Rough figures, taken from calculations and perturbed at random.

Within approximate DFT-HSE06, the transition level above valence band (+2/+1) for Sr at the Zr position paired with Nb at the Zr position in monoclinic ZrO2 (P2_1/c) (remark: the host may rearrange around Nb_Zr–Sr_Zr(+2); a lower state of Nb_Zr–Sr_Zr(+2) may be missing; the host may rearrange around Nb_Zr–Sr_Zr(+1)) comes to 0.6 eV.
System: C migration by the interstitial mechanism in LaAlO3 (R-3c, rhombohedral, charge -2); functional: approximate DFT-r2SCAN; migration barrier (in all three dimensions): about 1.7 eV.
For Pt_i diffusion in GaP (q = 0), the migration barrier (in all three dimensions) expected from approximate DFT-r2SCAN is 0.28 eV.
Within approximate DFT-HSE06, the binding energy (positive if they attract) (Fermi level at the conduction band's bottom) for O at the S position paired with N at the S position in 2H-WS2 (P6_3/mmc) comes to about 0.13 eV.
